Rough figures, taken from calculations and perturbed at random

{"compound": "wurtzite GaN", "space_group": "P63mc", "system": "Li on Ga's site next to Mg on Ga's site", "method": "approximate HSE06 hybrid DFT", "remark": "the host may rearrange around Li_Ga–Mg_Ga(+1)", "binding energy (positive if they attract) (Fermi level at the valence band's top) [eV]": 1.06}
{"compound": "bixbyite O3Sc2", "system": "Al replacing Sc next to N replacing O (Al_Sc–N_O)", "method": "approximate HSE06 hybrid DFT", "remark": "the host may rearrange around Al_Sc–N_O(+3)", "transition level above valence band (+4/+3) [eV]": 1.7}
{"compound": "diamond cubic Si", "space_group": "Fd-3m", "system": "Au on Si's site next to interstitial vanadium (V, which isn't a vacancy)", "method": "approximate HSE06 hybrid DFT", "transition level above valence band (+1/0) [eV]": 0.2}
{"compound": "2H-Se2W", "space_group": "P63/mmc", "system": "N replacing Se next to the W vacancy (N_Se–V_W)", "method": "approximate HSE06 hybrid DFT", "remark": "N_Se–v_W(0) is lower with its parts further apart", "transition level above valence band (0/-1) [eV]": 0.16}
{"compound": "wurtzite BeO", "system": "As_i diffusion, charge state -1", "method": "approximate HSE06 hybrid DFT", "migration barrier (in all three dimensions) [eV]": 0.64}
{"compound": "monoclinic HfO2", "space_group": "P21/c", "system": "C on O's site next to Ca on Hf's site", "method": "approximate HSE06 hybrid DFT", "remark": "the host may rearrange around C_O–Ca_Hf(+1)", "transition level below conduction band (+1/0) [eV]": 2.69}
{"compound": "monoclinic HfO4Zr", "space_group": "Pc", "system": "Al replacing Hf next to Ga replacing Hf (Al_Hf–Ga_Hf), an ordered alloy", "method": "approximate HSE06 hybrid DFT", "remark": "the host may rearrange around Al_Hf–Ga_Hf(0)", "binding energy (positive if they attract) (Al_Hf(0) + Ga_Hf(0) → Al_Hf–Ga_Hf(0)) [eV]": 1.85}
{"compound": "α-quartz GeO2", "system": "Fe_i diffusion, charge state +3, unpaired electrons: 5", "method": "approximate r2SCAN meta-GGA", "migration barrier (along [0 0 1]) [eV]": 0.34}
{"compound": "corundum Al2O3", "system": "Zn_i diffusion, charge state +2", "method": "approximate HSE06 hybrid DFT", "migration barrier (in all three dimensions) [eV]": 1.63}
{"compound": "hexagonal La2O3", "system": "N replacing O next to N replacing O (N_O–N_O)", "method": "approximate HSE06 hybrid DFT", "remark": "the host may rearrange around N_O–N_O(+8); N_O–N_O(+8) may not be converged; N_O–N_O(+4) may not be converged; a level of N_O–N_O may be missing", "transition level above valence band (+8/+4) [eV]": 0.51}
{"compound": "4H-CSi", "system": "B replacing C next to antisite Si on the C sublattice (B_C–Si_C)", "method": "approximate HSE06 hybrid DFT", "binding energy (positive if they attract) (between neutral defects) [eV]": 1.17}
{"compound": "α-quartz O2Si", "system": "Hf replacing Si next to Hf replacing Si (Hf_Si–Hf_Si)", "method": "approximate HSE06 hybrid DFT", "binding energy (positive if they attract) (between neutral defects) [eV]": -0.05}
{"compound": "ordered zinc-blende GeSi", "system": "K_i diffusion, charge state +1", "method": "approximate HSE06 hybrid DFT", "migration barrier (in all three dimensions) [eV]": 1.71}
{"compound": "monoclinic ZrO2", "space_group": "P21/c", "system": "N on O's site next to interstitial H", "method": "approximate HSE06 hybrid DFT", "remark": "N_O–H_i(+5) may not be converged", "transition level below conduction band (+5/+2) [eV]": 4.24}
{"compound": "zinc-blende GaSb", "system": "antisite Ga on the Sb sublattice next to Si replacing Sb (Ga_Sb–Si_Sb)", "method": "approximate HSE06 hybrid DFT", "binding energy (positive if they attract) (Fermi level at mid-gap) [eV]": -0.34}
{"compound": "hexagonal BN", "system": "Al replacing B next to Al replacing B (Al_B–Al_B)", "method": "approximate HSE06 hybrid DFT", "remark": "Al_B–Al_B(0) has rearranged away from the named sites", "binding energy (positive if they attract) (between neutral defects) [eV]": 0.79}
{"compound": "β-Ga2O3", "space_group": "C2/m", "system": "N on O's site next to Zr on Ga's site", "method": "approximate HSE06 hybrid DFT", "binding energy (positive if they attract) (N_O(+1) + Zr_Ga(+1) → N_O–Zr_Ga(+2)) [eV]": -0.73}
{"compound": "monoclinic GaInO4Zn", "space_group": "P2/m", "system": "oxygen divacancy (V_O–V_O), an ordered alloy", "method": "approximate HSE06 hybrid DFT", "remark": "v_O–v_O(+4) may not be converged", "binding energy (positive if they attract) (Fermi level at the valence band's top) [eV]": -0.45}
{"compound": "cubic AsB", "system": "Si replacing As next to the As vacancy (Si_As–V_As)", "method": "approximate HSE06 hybrid DFT", "remark": "Si_As–v_As(-1) can rearrange into a lower defect; Si_As–v_As(-2) can rearrange into a lower defect", "transition level above valence band (-1/-2) [eV]": 1.47}
{"compound": "wurtzite AlN", "space_group": "P63mc", "system": "B replacing Al next to Ca replacing Al (B_Al–Ca_Al)", "method": "approximate HSE06 hybrid DFT", "binding energy (positive if they attract) (B_Al(+1) + Ca_Al(0) → B_Al–Ca_Al(+1)) [eV]": 0.92}
{"compound": "Rh", "space_group": "Fm-3m", "system": "Zr migration by the vacancy mechanism, fcc, on Rh's site, paired with a vacancy of Rh", "method": "approximate r2SCAN meta-GGA", "migration barrier (in all three dimensions) [eV]": 2.3}
{"compound": "Cu2O", "space_group": "Pn-3m", "system": "Cl on O's site next to Zn on Cu's site", "method": "approximate HSE06 hybrid DFT", "remark": "the host may rearrange around Cl_O–Zn_Cu(-1)", "transition level above valence band (0/-1) [eV]": 1.76}
{"compound": "Si2N2O", "space_group": "Cmc21", "system": "B on Si's site next to C on N's site", "method": "approximate HSE06 hybrid DFT", "remark": "B_Si–C_N can rearrange into a lower defect", "transition level above valence band (-1/-2) [eV]": 4.49}
{"compound": "diamond (C)", "system": "substitutional P next to substitutional P (P_C–P_C)", "method": "approximate HSE06 hybrid DFT", "remark": "P_C–P_C(0) has rearranged away from the named sites; the host may rearrange around P_C–P_C(0)", "binding energy (positive if they attract) (between neutral defects) [eV]": 1.87}
{"compound": "rhombohedral LiO3Ta", "system": "C_i diffusion, charge state +4", "method": "approximate HSE06 hybrid DFT", "remark": "In r2SCAN a form with the displaced host atom further from the guest, or the host further rearranged, lies up to 0.2 eV below the lowest compact form", "migration barrier (in all three dimensions) [eV]": 1.57}
{"compound": "garnet Al5O12Y3", "system": "In_i diffusion, charge state +3", "method": "approximate HSE06 hybrid DFT", "migration barrier (in all three dimensions) [eV]": 1.57}
{"compound": "wurtzite ZnO", "space_group": "P63mc", "system": "N on O's site next to interstitial Zn", "method": "approximate HSE06 hybrid DFT", "binding energy (positive if they attract) (between neutral defects) [eV]": 2.64}
{"compound": "bulk 2H-S2W", "system": "Li_i diffusion, charge state +1", "method": "approximate HSE06 hybrid DFT", "migration barrier (within the (0 0 1) plane) [eV]": 0.62}
{"compound": "bixbyite In2O3", "space_group": "Ia-3", "system": "Hf on In's site next to Mg on In's site", "method": "approximate HSE06 hybrid DFT", "binding energy (positive if they attract) (Hf_In(+1) + Mg_In(-1) → Hf_In–Mg_In(0)) [eV]": 0.47}
{"compound": "ZB AsGa", "system": "O replacing As next to O replacing As (O_As–O_As)", "method": "approximate HSE06 hybrid DFT", "remark": "the host may rearrange around O_As–O_As(0)", "binding energy (positive if they attract) (between neutral defects) [eV]": 1.64}